Properties predicted by machine learning for real and hypothetical materials:

With ML-r2SCAN+U, we obtain for TiMnLaSrO6 (space group P1, no. 1) a C33 of 266 GPa.
With ML-r2SCAN+rVV10, we obtain for HgCdSeBe (space group P-1, no. 2) a C33 of 52 GPa.
Calculations on CoFeMgC2 (space group I-4m2, no. 119) with ML-r²SCAN yield a C33 of 254 GPa.
Calculations on ScTeO4 (space group Pbcn) with ML-r2SCAN+U yield a C33 of 225 GPa.